Estimates for ideal, clean interfaces

## HfRu(110) (Pm3̄m) deposited on MnSb(101̄0) (P6₃/mmc)
surrogate r²SCAN+rVV10 results
interface separation energy: 2.63 J m⁻²

## Fd-3m LaRu2(110) on Cc Ga2Se3(010)
surrogate r²SCAN+rVV10 results
remark: this method failed a lab check: work of separation
interface separation energy: 2.25 J m⁻²

## HoTl(111) (Pm3̄m) deposited on Ti₃O(0001) (P3̄1c)
surrogate r²SCAN+rVV10 results
interface separation energy: 3.07 J m⁻²

## SrS(100) (Fm3̄m) deposited on In₄Se₃(010) (Pnnm)
surrogate r²SCAN+rVV10 results
interface separation energy: 0.28 J m⁻²

## PtF₄(110) (Fdd2) deposited on SiO₂(110) (I4̄2d)
surrogate r²SCAN+rVV10 results
interface separation energy: 1.68 J m⁻²

## CsCl(110) (Pm3̄m) deposited on AuBr(001) (P4₂/ncm)
surrogate r²SCAN+rVV10 results
interface separation energy: 0.2 J m⁻²

## AgCuS(110) (Cmcm) deposited on NaCl(100) (Fm3̄m)
surrogate r²SCAN+rVV10 results
interface separation energy: 0.45 J m⁻²

## LiGa(111) (Fd3̄m) deposited on Ag₃Sn(100) (Pmmn)
surrogate r²SCAN+rVV10 results
interface separation energy: 1.12 J m⁻²

## SrIn₂O₄(001) (Pnma) deposited on HoN(100) (Fm3̄m)
surrogate r²SCAN+rVV10 results
interface separation energy: 1.59 J m⁻²

## LaMg₃(111) (Fm3̄m) deposited on MgB₉N(0001) (R3̄m)
surrogate r²SCAN+rVV10 results
remark: this method failed a lab check: work of separation
interface separation energy: 2.52 J m⁻²

## WB₂(101̄2) (P6₃/mmc) deposited on Gd₂BiO₂(101) (I4/mmm)
surrogate r²SCAN+rVV10 results
interface separation energy: 1.74 J m⁻²

## P63/mmc Tc(10-11) on Fddd TiSi2(010)
surrogate r²SCAN+rVV10 results
interface separation energy: 4.43 J m⁻²